Output of a DFT surrogate for real and hypothetical materials (not calculations).

compound & functional & remark & density [g/cm3] \\
\hline
a-Al-Mg-Ge-Si-O (cation ratio Al:Mg:Ge:Si = 74:15:6:5) & ML-r2SCAN+rVV10 & a learned potential made the glass & 3.22 \\